# ML estimates for known or invented materials (not first-principles results)

Calculations on GaAg2PS4 [I-4] with ML-r2SCAN+rVV10 yield an in-plane electron effective mass m*ab of 0.69 m₀.

Calculations on AuLiRb2Cl6 [I4/mmm] with ML-r2SCAN+rVV10 yield an in-plane electron effective mass m*ab of 1.20 m₀.

With ML-r2SCAN, we obtain for KLiInSnF7 [P63/mmc] an in-plane electron effective mass m*ab of 0.82 m₀.

Calculations on BiInO3 [R3c] with ML-r2SCAN yield an in-plane electron effective mass m*ab of 1.15 m₀.

With ML-r2SCAN+U, we obtain for VZnBaF6 [P-31c] an in-plane electron effective mass m*ab of 0.55 m₀.

With ML-r2SCAN, we obtain for CrIn3N5 [I4/mcm] an in-plane electron effective mass m*ab of 0.98 m₀.

With ML-r2SCAN, we obtain for IrKS2 [R-3m] an in-plane electron effective mass m*ab of 0.40 m₀.

With ML-r2SCAN+rVV10, we obtain for VAg3Se3S [R3m] an in-plane electron effective mass m*ab of 6.1 m₀.

Calculations on B3O4At [P4/mmm] with ML-r2SCAN yield an in-plane electron effective mass m*ab of 0.79 m₀.

Calculations on Mn3Sc3PoO12 [R3m] with ML-r2SCAN yield an in-plane electron effective mass m*ab of 1.66 m₀.

Calculations on Ca2BrClF2 [P4mm] with ML-r2SCAN+rVV10 yield an in-plane electron effective mass m*ab of 0.60 m₀.

Calculations on CsRbSr2Bi2 [P4mm] with ML-r2SCAN+rVV10 yield an in-plane electron effective mass m*ab of 0.179 m₀.

With ML-r2SCAN+rVV10, we obtain for NbBaSbS6 [P312] an in-plane electron effective mass m*ab of 0.50 m₀.

With ML-r2SCAN, we obtain for SnRu3P6O24 [R3] an in-plane electron effective mass m*ab of 12.2 m₀.

Calculations on ZnLiKO2 [I-4m2] with ML-r2SCAN yield an in-plane electron effective mass m*ab of 0.40 m₀.

With ML-r2SCAN+rVV10, we obtain for Ca2PoI2 [P-3m1] an in-plane electron effective mass m*ab of 0.42 m₀.